ML estimates

| Crystal | Symmetry | Theory | Hole density of states mass [m_e] |
|---|---|---|---|
| HfNi2SnO6 | P-1 | ML-r2SCAN+U | 6.9 |
| CaGa2O(BO3)2 | R32 | ML-r2SCAN | 20.5 |
| C13H13NOSe | P-1 | ML-r2SCAN+rVV10 | 8.5 |
| FrAcInSbF8 | C2221 | ML-r2SCAN | 5.7 |
| CeHgFe2Br8 | P-1 | ML-r2SCAN+U+rVV10 | 11.5 |
| GdLiS2 | P41212 | ML-r2SCAN | 1.93 |
| Fr2CdSnSe2O2 | Fmm2 | ML-r2SCAN+rVV10 | 3.19 |
| CoZrFe(PO4)3 | Pm | ML-r2SCAN+U | 11.0 |